Machine-learning estimates, not calculations

ML-predicted r2SCAN+rVV10 gives a LaSn3(110) (Pm-3m)/Cu2ZnSiTe4(110) (I-42m) junction (remark: this method failed a lab check: work of separation) a work of separation W_sep of 1.06 J m-2.

ML-predicted r2SCAN+rVV10 predicts that a Pt(100) (Fm-3m)/PtCoO2(0001) (R-3m) junction has a work of separation W_sep of 5.23 J m-2.